Surrogate-model predictions for possibly hypothetical materials (not first-principles results).

We ran ML-r2SCAN shifted to the HSE06 gap on Al2O5S5Sr2Ta2 in P21/c and found that its estimated absorption onset energy minus bandgap is 0.24 eV.
When BaCe(PO4)2 (barium cerium(IV) phosphate) in C2/c is calculated with ML-r2SCAN shifted to the HSE06 gap, the estimated absorption onset energy minus bandgap is 0.06 eV.
When CaLi3NS2Sr in C2/c is calculated with ML-r2SCAN shifted to the HSE06 gap, the estimated absorption onset energy minus bandgap is 0.31 eV.
When C6CoN6Zr in P63/mmc is calculated with ML-r2SCAN shifted to the HSE06 gap, the estimated absorption onset energy minus bandgap is 0.20 eV.